orthorhombic SrCaSn(100) with a cubic HfO2(111) overlayer | ML-r2SCAN+rVV10 with HSE06 band edges | valence offset (film less substrate) -5.1 eV
orthorhombic perovskite BaTiO3(010) with a tetragonal BaTiO3(110) overlayer | ML-r2SCAN+rVV10 with HSE06 band edges | valence offset (film less substrate) 0.1 eV
orthorhombic FeSe2(001) with a hexagonal Al5C3N(0001) overlayer | ML-r2SCAN+rVV10 with HSE06 band edges | valence offset (film less substrate) -0.1 eV
P-3c1 Mg4Nb2O9(0001) on C2/c Nb2O5(100) | ML-r2SCAN+rVV10 with HSE06 band edges | valence offset (film less substrate) 0.9 eV
rhombohedral IrF3(0001) with a chalcopyrite AgGaTe2(101) overlayer | ML-r2SCAN+rVV10 with HSE06 band edges | valence offset (film less substrate) 0.7 eV
orthorhombic Sr3Sn2O7(100) with a cubic AgBr(100) overlayer | ML-r2SCAN+rVV10 with HSE06 band edges | valence offset (film less substrate) 1.6 eV
antiferroelectric PbZrO3(001) with an antiferroelectric PbZrO3(001) overlayer, coincidence cell 2 | ML-r2SCAN+rVV10 with HSE06 band edges | valence offset (film less substrate) 0.0 eV
hexagonal MoTe2(0001) with a TiO2(101) (P42/mnm) overlayer | ML-r2SCAN+rVV10 with HSE06 band edges | valence offset (film less substrate) -2.1 eV